# Learned estimates of DFT results (not simulated directly)

## HgRh<sub>2</sub>Se<sub>4</sub> [Fd-3m, cubic], Cl substituting for Se
ML-r2SCAN with HSE06 band edges results
remark: further charges may be stable
E(1+/0) - E<sub>VBM</sub>: 0.93 eV

## Sr<sub>3</sub>TaAs<sub>3</sub>O [Pnma, orthorhombic], Fe substituting for As
ML-HSE06 results
remark: further charges may be stable
E(1+/0) - E<sub>VBM</sub>: 0.32 eV

## HfO2 [Pca21], Ta on Hf's site
ML-r2SCAN results
remark: further charges may be stable
E(1+/0) - E<sub>VBM</sub>: 4.56 eV

## Zn<sub>2</sub>TaN<sub>3</sub> [Cmc2<sub>1</sub>, orthorhombic], Ta-on-Zn antisite
ML-DD-RSH-CAM results
remark: further charges may be stable
E(1+/0) - E<sub>VBM</sub>: 3.45 eV

## Bi1 Cl2 K1 O3 Zn2 [P2$_{1}$/c], Va$_\text{Cl}$ defect
ML-r2SCAN with HSE06 band edges results
remark: further charges may be stable
E(1+/0) - E<sub>VBM</sub>: 3.33 eV

## Rb<sub>2</sub>Cu(O<sub>2</sub>)Cl<sub>4</sub> [I4/mmm, tetragonal], Si substituting for Cu
ML-r2SCAN with HSE06 band edges results
remark: further charges may be stable
E(1+/0) - E<sub>VBM</sub>: 2.10 eV

## Ba2GeO4 [P21/c], Ge vacancy
ML-r2SCAN with HSE06 band edges results
remark: further charges may be stable
E(1+/0) - E<sub>VBM</sub>: 2.13 eV

## Lu(OH)<sub>2</sub>Br [P2<sub>1</sub>/m, monoclinic], Lu self-interstitial
ML-HSE06 results
remark: further charges may be stable
E(1+/0) - E<sub>VBM</sub>: 4.41 eV

## AgAlO2 [Pna21], interstitial H
ML-DD-RSH-CAM results
remark: further charges may be stable
E(1+/0) - E<sub>VBM</sub>: 3.59 eV

## barium magnesium tungstate (Ba<sub>2</sub>MgWO<sub>6</sub>) [Fm-3m, cubic], O vacancy
ML-DD-RSH-CAM results
remark: further charges may be stable
E(1+/0) - E<sub>VBM</sub>: 4.79 eV

## Ba<sub>2</sub>GeTiO<sub>6</sub> [Fm-3m, cubic], Ti vacancy
ML-r2SCAN with HSE06 band edges results
remark: further charges may be stable
E(1+/0) - E<sub>VBM</sub>: 1.08 eV

## ScAm<sub>2</sub>TaO<sub>7</sub> [Imma, orthorhombic], O vacancy
ML-HSE06 results
remark: further charges may be stable
E(1+/0) - E<sub>VBM</sub>: 2.24 eV

## Ba<sub>3</sub>Y<sub>4</sub>O<sub>9</sub> [R-3m, rhombohedral], O vacancy
ML-DD-RSH-CAM results
remark: further charges may be stable
E(1+/0) - E<sub>VBM</sub>: 4.94 eV

## ordered Hg<sub>0.5</sub>Zn<sub>0.5</sub>S [Pmn2<sub>1</sub>, orthorhombic], S self-interstitial
ML-HSE06 results
remark: further charges may be stable
E(1+/0) - E<sub>VBM</sub>: 0.50 eV

## MgGeO3 [C2/c], Sb on Ge's site
ML-HSE06 results
remark: further charges may be stable
E(1+/0) - E<sub>VBM</sub>: 3.18 eV

## Mg<sub>30</sub>CoVO<sub>32</sub> [P4/mmm, tetragonal], O vacancy
ML-HSE06 results
remark: further charges may be stable
E(1+/0) - E<sub>VBM</sub>: 1.95 eV

## MgWTeO<sub>6</sub> [P1, triclinic], O self-interstitial
ML-HSE06 results
remark: further charges may be stable
E(1+/0) - E<sub>VBM</sub>: 1.14 eV

## diarsenic trisulfide (As<sub>2</sub>S<sub>3</sub>) [P-1, triclinic], Sn substituting for As
ML-HSE06 results
remark: further charges may be stable
E(1+/0) - E<sub>VBM</sub>: 0.39 eV

## VO(PO4) [P4/n], Mo on V's site
ML-r2SCAN+rVV10 with HSE06 band edges results
remark: further charges may be stable
E(1+/0) - E<sub>VBM</sub>: 2.09 eV

## orthorhombic calcium tin oxide, F substituting for O
ML-r2SCAN with HSE06 band edges results
remark: further charges may be stable
E(1+/0) - E<sub>VBM</sub>: 4.15 eV

## PdSe2O5 [C2/c], N on O's site
ML-DD-RSH-CAM results
remark: further charges may be stable
E(1+/0) - E<sub>VBM</sub>: 1.22 eV

## LiMg<sub>2</sub>AlTe<sub>4</sub> [I-42m, tetragonal], Si substituting for Al
ML-HSE06 results
remark: further charges may be stable
E(1+/0) - E<sub>VBM</sub>: 2.05 eV

## La5O2NS4 [C2/m], Fe on La's site
ML-r2SCAN with HSE06 band edges results
remark: further charges may be stable
E(1+/0) - E<sub>VBM</sub>: 0.57 eV

## calcium magnesium tungstate (Ca<sub>2</sub>MgWO<sub>6</sub>) [I4/m, tetragonal], interstitial H atom
ML-r2SCAN with HSE06 band edges results
remark: further charges may be stable
E(1+/0) - E<sub>VBM</sub>: 3.88 eV

## zinc tin trioxide (ZnSnO<sub>3</sub>) [R3c, rhombohedral], I substituting for O
ML-r2SCAN with HSE06 band edges results
remark: further charges may be stable
E(1+/0) - E<sub>VBM</sub>: 3.14 eV

## germanium monotelluride (GeTe) [R3m, rhombohedral], S substituting for Ge
ML-HSE06 results
remark: further charges may be stable
E(1+/0) - E<sub>VBM</sub>: 0.04 eV

## Na<sub>10</sub>Ge<sub>4</sub>O<sub>13</sub> [P-1, triclinic], interstitial H atom
ML-HSE06 results
remark: further charges may be stable
E(1+/0) - E<sub>VBM</sub>: 3.83 eV

## ordered Hg<sub>0.5</sub>Cd<sub>0.25</sub>Zn<sub>0.25</sub>S [I-42m, tetragonal], In substituting for Cd
ML-r2SCAN with HSE06 band edges results
remark: further charges may be stable
E(1+/0) - E<sub>VBM</sub>: 1.35 eV

## Cu3NbSe2S2 [Cmm2], Si on Nb's site
ML-DD-RSH-CAM results
remark: further charges may be stable
E(1+/0) - E<sub>VBM</sub>: 0.43 eV

## GaSe<sub>2</sub> [P1, triclinic], I substituting for Se
ML-DD-RSH-CAM results
remark: further charges may be stable
E(1+/0) - E<sub>VBM</sub>: 1.09 eV

## CsNaTe [P4/nmm, tetragonal], F substituting for Te
ML-HSE06 results
remark: further charges may be stable
E(1+/0) - E<sub>VBM</sub>: 2.24 eV